Provenance: each value below was estimated by a machine-learned model emulating the named method, and none was calculated or measured. Some random noise has been added.

Density functional theory with ML-predicted r2SCAN+rVV10 puts the relaxed film-substrate work of separation for a layer of Cr(110) on a substrate of α-MoB-type WB(112) with N at 5.2 atoms per nm² sandwiched between them (remark: this method has passed no lab check, and failed one on pairs that react) at 2.7 J/m2.
The pairwise binding energy for a substitutional Fe atom as a nearest neighbour of the Mn_Si substitutional defect in Si (Fd-3m) (remark: all defects neutral), according to ML-predicted HSE06, is about 1.7 eV.
If you need the bulk-to-interface transfer energy (dopant energy at the best interface site minus that in the semiconductor) for the Be_Si substitutional defect located at the Si(001)/BaSi (relaxed from COD 2311051) boundary (remark: an idealized interface), ML-predicted r2SCAN gives -1.4 eV.
Modelling a single Sb atom replacing Si at the plane of contact between TaB2 (AlB2 type) and Si(111) (remark: an idealized interface) with ML-predicted r2SCAN, one finds that the interface segregation energy (referenced to the dopant inside the semiconductor, negative if the best interface site attracts it) is -0.8 eV.
The work of separation that ML-predicted r2SCAN+rVV10 assigns to the Au(001)/MoB2(10-14) (rhombohedral MoB2 structure) interface with an amount of N equivalent to 0.67 ML (remark: this method has passed no lab check, and failed one on pairs that react) is about 1.3 J/m2.
The ML-predicted r2SCAN number for the best-site segregation energy (interface minus semiconductor interior) of Zr at an interstitial site at the interface of BaSi6 on Si(001) (remark: an idealized interface) is -1.3 eV.
